The following values are all machine-learning estimates of the named functional's results, rather than calculations or measurements. Some random noise has been added.

For reference, the surrogate HSE binding energy (positive if they attract) (between neutral defects) for tungsten incorporated on the silicon sublattice paired with iron incorporated on the silicon sublattice in zinc-blende SiGe (No. 216, compositionally ordered alloy) is 0.9 eV.
The surrogate HSE prediction for the sequential binding energy (energy with which the preformed neutral cluster holds one further neutral interstitial) of a monovacancy with two S substituted in its first shell in Si-I with the Au_i defect attached is about 4.1 eV.
For a system consisting of interstitial Cr added to the vacancy-centred MgV cluster in diamond-cubic Ge (Fd-3m), the surrogate HSE neutral-interstitial binding energy is 2.00 eV.
Estimated interstitial binding energy (relative to the existing neutral cluster and a distant neutral interstitial, positive if bound) for the C_i defect added to a single Be3V defect in Si (silicon) (surrogate HSE): 3.96 eV.
In the case of a nearest-neighbor Ru_Si–Pt_i pair in zinc-blende SiGe (ordered mixed crystal), the binding energy (neutral pair from neutral constituents, positive if bound) from surrogate HSE is 1.4 eV.
The short answer is that the surrogate HSE binding energy of the complex (positive means attraction) for neutral pair from neutral constituents for a defect pair of a hydrogen interstitial defect and a zirconium interstitial defect (H_i–Zr_i) in diamond-cubic germanium (Fd-3m) is 1.70 eV.
Surrogate HSE predicts the binding energy (positive if they attract) (between neutral defects) for a defect pair of rhenium incorporated on the germanium sublattice and hydrogen in an interstitial position in zinc-blende SiGe (No. 216, an ordered alloy) to be about 2.2 eV.
Turning to Ba on Ge's site next to Ba on Si's site in zinc-blende SiGe (F-43m, an ordered alloy), the surrogate HSE association energy (neutral defects, energy cost of separating the pair) amounts to 2.59 eV.
In the surrogate HSE description of a hydrogen–nickel defect pair (H<sub>i</sub>–Ni<sub>Si</sub>) in Si, the binding energy (positive if they attract) (between neutral defects) is about 1.9 eV.
In the case of Br on Si's site next to Re on Ge's site in zinc-blende SiGe (F-43m, an ordered alloy), the complex binding energy for neutral pair from neutral constituents (positive if bound) from surrogate HSE is 2.0 eV.
If surrogate HSE is used for a palladium–lithium defect pair (Pd$_\text{Ge}$–Li$_\text{Ge}$) in Ge, the resulting E$_{b}$ (neutral pair from neutral constituents, positive if bound) is about 0.7 eV.
Estimated pair binding energy (neutral defects, energy released on pairing) for a silver interstitial neighboring lithium on a lattice site in diamond cubic Si (Fd-3m, No. 227) (surrogate HSE): 3.7 eV.
Surrogate HSE binding energy for neutral defects (positive = bound) for a carbon–platinum defect pair (CGe–PtSi) in zinc-blende Si₀.₅Ge₀.₅ (ordered mixed crystal): 1.1 eV.
The surrogate HSE prediction for the total cluster binding energy of the vacancy-centred Mg3BeV cluster in diamond cubic silicon (Fd-3m, #227) (remark: all defects neutral) is 6.1 eV.
The table lists the surrogate HSE complex binding energy for neutral pair from neutral constituents (> 0 is attractive) for Se on Ge's site next to interstitial Sc in zinc-blende SiGe (F-43m, an ordered alloy) as 1.2 eV.
Applied to interstitial Co next to interstitial Pd in zinc-blende SiGe (F-43m, an ordered alloy), surrogate HSE gives the binding energy (isolated defects minus complex) for neutral pair from neutral constituents as 0.8 eV.
Surrogate HSE predicts the trap binding energy (last interstitial only, all species neutral, positive if trapped) for a cluster of three C substituted next to a vacancy in Ge after capturing the Pt interstitial to be 3.2 eV.
